Predictions of a model fitted to DFT.

[ML-r²SCAN] Pr3Hf3Ga11Ni6 (space group #63): plasma frequency = 2.47 eV
[ML-r2SCAN+rVV10] a-Zr0.72Hf0.17Al0.11O0.778N0.778 (remark: a learned potential made the glass): density = 6.18 g/cm³
[ML-r2SCAN with HSE06 band edges] ScAl7N8 (space group Cm), Mn on Sc's site (remark: further charges may be stable): transition level above valence band (+1/0) = 2.08 eV
[ML-r2SCAN+U] SrGeMoO5 (space group #15): estimated band gap = 0.79 eV
[ML-r²SCAN] VCuNiSe2S2 (space group P42/nnm): plasma frequency = 1.21 eV
[ML-r²SCAN] SrAl2O(YO3)2 (space group #167): hole mass = 2.65 m_e
[ML-r²SCAN] crystalline AlTc gate on Al2O3 (remark: a learned potential made the glass; this method failed a lab check): effective work function = 4.31 eV
[ML-DD-RSH-CAM] Y3GaS6 (space group #36), Ga_{S} (remark: further charges may be stable): transition level above valence band (0/-1) = 2.68 eV
[ML-HSE06+SOC] GaAs/In0.6875Al0.125Ga0.1875As on GaAs(001) (remark: this method failed a lab check): hole barrier from the first layer into the second = -0.17 eV
[ML-r2SCAN+rVV10] IrO2(101) on a NiSi(001) substrate (remark: this method failed a lab check): work of separation = 3.17 J/m²
[ML-r2SCAN+U] Sc3O4(OF)2 (space group #14): formation energy = -3.04 eV/atom
[ML-r²SCAN] Ti (space group #194), vanadium dissolved at low concentration: heat of solution from its element = 0.46 eV
[ML-r2SCAN+rVV10 with HSE06 band edges] PtSn2(111)/GeSe(100) contact (remark: this method failed a lab check): electron barrier = 0.71 eV
[ML-r²SCAN] Sc3Ni2RhAl3 (space group #67): estimated band gap = 0.00 eV
[ML-HSE] Cu2MnAsO6 (space group #1): electronic permittivity = 5.77
[ML-r²SCAN] Sr3Ru4Ga4 (space group #217): plasma frequency = 1.43 eV
[ML-r²SCAN] Au3Rh on amorphous HfO2 (remark: a learned potential made the glass; this method failed a lab check): effective work function = 4.92 eV
[ML-r2SCAN+U+rVV10] SrScO2At (space group P63mc): mean electron effective mass = 1.55 m_e
[ML-r2SCAN+rVV10 and HSE06] Hf2S5 (space group #60): static dielectric constant = 12.6
[ML-r2SCAN+rVV10] NbC(100) on a ThSe(100) substrate (remark: this method failed a lab check): work of separation = 1.63 J/m²
[ML-r2SCAN+rVV10 with HSE06 band edges] Li2S(111) on cubic CdS(110): valence offset (film less substrate) = -0.25 eV
[ML-r2SCAN+rVV10] SrSnBi2 (space group #122), (116)-oriented surface: surface energy = 0.46 J/m2
[ML-r2SCAN+rVV10] KICl4 (space group #15): hole mass = 7.0 m_e
[ML-HSE] AlN (space group #136), Cr_{Al} (remark: further charges may be stable): transition level above valence band (+1/0) = 2.45 eV
[ML-HSE] ZnSnAs2 (space group #122), Ru_{As} (remark: further charges may be stable): transition level above valence band (0/-1) = 0.36 eV
[ML-r²SCAN] ZrTa2C2 (space group #164), (01-11)-oriented surface: work function = 3.91 eV
[ML-HSE] ZrCu2TePd3O12 (space group #13): estimated band gap = 1.70 eV
[ML-r²SCAN] Sc6Tl4In2Si6Ir3 (space group #166): formation energy = -0.66 eV/atom
[ML-r2SCAN+rVV10 with HSE06 band edges] P-421m AgYTe2(001) on Ia-3 In2O3(100): valence offset (film less substrate) = 2.91 eV
[ML-r2SCAN+rVV10] a-(ZrO2)0.65(SiO2)0.35 (remark: a learned potential made the glass): Young's modulus = 107 GPa
[ML-r²SCAN] OsSi2P4 (space group C2): mean electron effective mass = 0.48 m_e
[ML-r²SCAN] Na2Cr2O7 (space group #2) (remark: without LO-TO splitting): highest zone-center phonon frequency = 1034 cm-1